Estimates, from a fitted model

Table. ML-estimated E_g [eV].
P6<sub>3</sub>/m Nd<sub>2.6</sub>Dy<sub>0.4</sub>WCl<sub>3</sub>O<sub>6</sub>: 3.53
Bi1 La1 S1 Se1 Te1: 0.24
O5 Sc2 Sr2 (Ima2): 5.31
CeIr<sub>0.1</sub>Tm<sub>0.9</sub>S<sub>3</sub>: 1.19
CaC0.9Mg0.1N2: 4.70
B1 Cd1 Na1 O3: 4.04
Ca1 H2 O12 V4: 2.77
Ba<sub>0.2</sub>Ca<sub>1.8</sub>ZnWO<sub>6</sub>: 3.61